These calculated values have been blurred a little, so none is exact

CaF2 (space group Fm-3m), nearest-neighbour configuration of one La atom in place of a host Ca atom and the Y_Ca substitutional defect / approximate HSE06 / charge-conserving binding energy for La_Ca(0) + Y_Ca(+1) → La_Ca–Y_Ca(+1): -0.22 eV
monoclinic ZrO2 (space group P21/c), vacant O site next to a V_O vacancy / approximate HSE06 / ε(+2/+1) measured down from the conduction band edge: 1.57 eV
α-quartz SiO2, Sn_Si-K_i complex / approximate HSE06 / binding energy of the +1 complex: 0.58 eV
wurtzite GaN, C_N-Fe_Ga complex / approximate HSE06 / pair binding energy at total charge 0: 0.6 eV
beta-Ga2O3 (space group C2/m), Be_Ga-H_i pair / approximate HSE06 / binding energy (positive if they attract) (Be_Ga(0) + H_i(+1) → Be_Ga–H_i(+1)): 0.28 eV
bulk 2H-MoS2, vacancy on the sulfur site next to a missing sulfur atom / approximate HSE06 / energy of the 0/-1 transition above the valence band top: 0.97 eV
HfO2 (space group Pca21), first-neighbour pair formed by Al at a site normally held by Hf and Zr at a site normally held by Hf / approximate HSE06 / transition level for +1/0 relative to the VBM: -0.05 eV
ZnSe (space group F-43m), interstitial La diffusion, zinc-blende, charge +3 / approximate r2SCAN / energy barrier for diffusion (excluding formation) (in all three dimensions): 0.79 eV
orthorhombic YF3, +4 state of Sn(i) / approximate HSE06 / kinetic barrier to long-range diffusion (along [0 1 0]): 1.6 eV
rutile SnO2 (space group P42/mnm), complex of a Ga atom occupying a Sn site and a vacant O site / approximate HSE06 / neutral complex dissociation energy: 3.16 eV
rhombohedral perovskite LaAlO3, Sr-on-La substitution immediately neighbouring an empty La lattice site / approximate HSE06 (remark: Sr_La–v_La(-2) has rearranged away from the named sites; the host may rearrange around Sr_La–v_La(-2)) / E(-2/-3) − E_VBM: 0.4 eV
alpha-Al2O3 (space group R-3c), Mg at a site normally held by Al immediately neighbouring substitutional Ga on the Al site / approximate HSE06 / location of ε(0/-1) above the valence band edge: 0.32 eV